| Compound | Symmetry | Case | Method | Remark | Result |
|---|---|---|---|---|---|
| CaTi2F10 | Cmmm | - | ML-r2SCAN | - | bulk modulus B0 48 GPa |
| Nb8TeSe7F16 | Pmm2, No. 25 | - | ML-r2SCAN+rVV10 | without LO-TO splitting | maximum zone-center phonon frequency (no LO-TO splitting) 584 cm-1 |
| cubic HfN(100)/cubic CeO2(111), lattice match 2 | - | - | ML-r2SCAN+rVV10 | this method failed a lab check | work of separation per unit area 2.6 J/m^2 |
| a-Hf0.57Zr0.43O1.607N0.262 | - | - | ML-r2SCAN+rVV10 | a learned potential made the glass | Young modulus 151 GPa |
| Y2TaMnSi2Ge | Cmcm, No. 63 | - | ML-PBEsol | - | electrical resistivity at 300 K 100 μΩ-cm |
| Sr4Zr3SnSi4O20(11-2) slab | P-1, No. 2 | - | ML-r2SCAN | - | valence band maximum below the vacuum level 6.1 eV |
| a-Mg10Sb8Te48Se34 | - | - | ML-r2SCAN+rVV10 | a learned potential made the glass | density (d) 5.2 g/cm3 |
| junction between PbTiO3 and KTa0.75Nb0.25O3 grown on KTa0.75Sb0.25O3(001) | - | - | an ML model of a dielectric-dependent hybrid+SOC | this method failed a lab check | valence band offset ΔEv (positive if lower in KTa0.75Nb0.25O3) 1.1 eV |
| LaYZn6Ge2 | P2/m, No. 10 | - | ML-r2SCAN | - | predicted energy band gap 0.0 eV |
| Ba2AcSbWS2O7 | P1, No. 1 | - | ML-PBE0 | - | predicted energy band gap 4.3 eV |
| potassium chloroaurate (KAuCl4) | P2_1/c, No. 14 | - | ML-HSE06 | - | predicted energy band gap 2.9 eV |
| Al16CuRh5Au2 | P63/mmc | (11-21) surface | ML-RPBE | - | E_ads of CO (RPBE) -1.0 eV |
| Al68Ti32 metallic glass | - | - | ML-r2SCAN | a learned potential made the glass; the modulus is about 15% above a fully relaxed glass's | Young modulus 122 GPa |
| amorphous Sc2Hf2O7 on GaSb | - | - | ML-r2SCAN with hybrid band edges | a learned potential made the glass; this method failed a lab check | electron tunneling barrier 2.3 eV |
| La6In2Sn5Se2O5 | R3m, No. 160 | - | ML-PBEsol+SOC | - | electrical resistivity at 300 K 59 μΩ-cm |
| Pt3In on InAlAs2(001) | - | - | ML-r2SCAN with HSE06 band edges | this method failed a lab check | n-type barrier height 0.7 eV |
| ScNi2Ga contact on 6H-SiC(000-1) | - | - | ML-r2SCAN with HSE06 band edges | this method failed a lab check | n-type barrier height 0.9 eV |
| a-(Al2O3)0.562(MgO)0.438 | - | - | ML-r2SCAN+rVV10 | a learned potential made the glass | Young modulus 142 GPa |
| Cd2MnSc2S6 | C2/m | - | ML-r2SCAN | - | hole eff. mass 2.6 m₀ |
| Ti6C2N | P2_1, No. 4 | - | ML-r2SCAN | - | elastic shear modulus 114 GPa |
| Mn3Be on amorphous HfSiO4 with 2 O/nm² between them | - | - | ML-r2SCAN | a learned potential made the glass; this method failed a lab check | Φm,eff 4.4 eV |
| zinc gallium oxide (ZnGa2O4) | Fd-3m, No. 227 | substitutional iodine on the oxygen site (I_{O}), growth conditions giving the lowest defect formation energy | ML-r2SCAN with HSE06 band edges | further charges may be stable | formation energy with the Fermi level at midgap 2.5 eV |
| Pd6Pt2Au3 | P-1, No. 2 | - | ML-r2SCAN | - | bulk modulus B0 185 GPa |
| YBMgSe4 | P-1, No. 2 | - | ML-r2SCAN+rVV10 | - | predicted energy band gap 1.7 eV |
| P42/nmc ZrO2(001) on Pnma LaYO3(100) | - | - | ML-r2SCAN+rVV10 with HSE06 band edges | - | valence band offset ΔEv (positive if lower in LaYO3) -0.6 eV |
| AgMg(110) on a Sb2O3(100) substrate | - | - | ML-r2SCAN+rVV10 with HSE06 band edges | - | n-type barrier height 0.8 eV |
| amorphous Sc93La7 oxide | - | - | ML-r2SCAN with HSE06's shift | a learned potential made the glass; this method failed a lab check | predicted Tauc gap 5.4 eV |
| a-Hf0.59Sc0.41O1.113N0.455 | - | - | ML-r2SCAN with HSE06's shift | a learned potential made the glass; this method failed a lab check | predicted Tauc gap 3.7 eV |
| a-Si0.48Al0.36La0.16O0.925N0.543 | - | - | ML-r2SCAN | a learned potential made the glass | predicted gap with tail states 3.2 eV |
| Y2Ni2Hg | Cmmm, No. 65 | - | ML-r2SCAN, quasi-harmonic to first order | - | average linear CTE at 300 K (r2SCAN) 13 ppm/°C |
| TeYCo2In2 | Imm2, No. 44 | - | ML-r2SCAN | - | bulk modulus B0 76 GPa |
| rhombohedral YOF(0001) deposited on ε-GaSe(0001) | - | - | ML-r2SCAN+rVV10 with HSE06 band edges | - | valence band offset ΔEv (positive if lower in GaSe) -1.9 eV |